## Nb2C(01−12) with a Pd(001) overlayer
ML-r²SCAN+rVV10 results
remark: this method failed a lab check
work of separation: 4.4 J/m²

## Sc2Si2O7(110) with a CuPd(110) overlayer
ML-r²SCAN+rVV10 results
remark: this method failed a lab check
work of separation: 0.9 J/m²

## LaGaO3(100) with an Al(001) overlayer
ML-r²SCAN+rVV10 results
remark: this method failed a lab check
work of separation: 1.6 J/m²

## Ta(110) on TaN-ended TaN(0001) (ε-TaN structure)
ML-r²SCAN+rVV10 results
remark: this method failed a lab check
work of separation: 4.7 J/m²

## Si-terminated Ti3SiC2(0001) with a Cr(110) overlayer
ML-r²SCAN+rVV10 results
remark: this method failed a lab check
work of separation: 4.2 J/m²

## Mo2N(001) with a Ta(110) overlayer
ML-r²SCAN+rVV10 results
remark: this method failed a lab check
work of separation: 4.5 J/m²

## B-terminated VB2(0001) with a Ti(0001) overlayer
ML-r²SCAN+rVV10 results
remark: this method failed a lab check
work of separation: 6.4 J/m²

## LaOBr(001) with a TiN(001) overlayer
ML-r²SCAN+rVV10 results
remark: this method failed a lab check
work of separation: 0.3 J/m²

## Cu3Au(111) on Zr-ended CaZrO3(010) (orthorhombic perovskite structure)
ML-r²SCAN+rVV10 results
remark: this method failed a lab check
work of separation: 1.1 J/m²

## Mo-terminated SrMoO3(001) with a Na(110) overlayer
ML-r²SCAN+rVV10 results
remark: this method failed a lab check
work of separation: 1.3 J/m²

## CuAlO2(01−12) with a Zn(0001) overlayer
ML-r²SCAN+rVV10 results
remark: this method failed a lab check
work of separation: 0.7 J/m²

## HfSi2(101) with a Ni(111) overlayer
ML-r²SCAN+rVV10 results
remark: this method failed a lab check
work of separation: 4.0 J/m²

## MgF2(101) with a Cu3Au(111) overlayer
ML-r²SCAN+rVV10 results
remark: this method failed a lab check
work of separation: 0.5 J/m²

## PbWO4(101) with an Ag(111) overlayer
ML-r²SCAN+rVV10 results
remark: this method failed a lab check
work of separation: 0.5 J/m²

## TiAl-terminated Ti3AlN(111) with a Zr(0001) overlayer
ML-r²SCAN+rVV10 results
remark: this method failed a lab check
work of separation: 4.1 J/m²

## Na2O(111) with a Cu(001) overlayer
ML-r²SCAN+rVV10 results
remark: this method failed a lab check
work of separation: 0.5 J/m²

## Cu(111) on Mo2C(101) (ζ-Fe2N structure)
ML-r²SCAN+rVV10 results
remark: this method failed a lab check
work of separation: 3.3 J/m²

## NbB(010) with a Co(0001) overlayer
ML-r²SCAN+rVV10 results
remark: this method failed a lab check
work of separation: 4.4 J/m²

## CuAu(101) on Mo2N(101) (anti-anatase structure)
ML-r²SCAN+rVV10 results
remark: this method failed a lab check
work of separation: 2.6 J/m²

## PdCoO2(01−11) with a Mo(110) overlayer
ML-r²SCAN+rVV10 results
remark: this method failed a lab check
work of separation: 3.7 J/m²

## Li(110) on BaF2(111) (fluorite structure)
ML-r²SCAN+rVV10 results
remark: this method failed a lab check
work of separation: 0.5 J/m²

## B-terminated W2B(001) with a W(110) overlayer
ML-r²SCAN+rVV10 results
remark: this method failed a lab check
work of separation: 5.7 J/m²

## B-terminated Mo2B(001) with a Cu(001) overlayer
ML-r²SCAN+rVV10 results
remark: this method failed a lab check
work of separation: 3.7 J/m²

## RuAl(110) on Ti2N(110) (anti-rutile structure)
ML-r²SCAN+rVV10 results
remark: this method failed a lab check
work of separation: 3.7 J/m²